Estimated by a model fitted to DFT

At the ML-predicted r2SCAN+rVV10 level, Ca$_3$SiO(100) (Pnma) grown on SiGe(110) (F$\bar{4}$3m) shows a work per unit area to separate the interface into two free surfaces of 1.68 J/m2.
At the ML-predicted r2SCAN+rVV10 level, YB$_2$(10$\bar{1}$1) covered by Bi(0001) (remark: this method has passed no lab check, and failed one on pairs that react) shows a reversible work per unit area to separate the interface into two free surfaces of 1.26 J/m2.
According to ML-predicted r2SCAN+rVV10, LaBi(100) (Fm$\bar{3}$m) grown on Ta$_4$N$_5$(001) (I4/m) has a work per unit area to separate the interface into two free surfaces of 1.6 J/m2.
According to ML-predicted r2SCAN+rVV10, FeSn(0001) (P6/mmm) grown on TiIr$_3$(110) (Pm$\bar{3}$m) has a work per unit area to separate the interface into two free surfaces of 4.63 J/m2.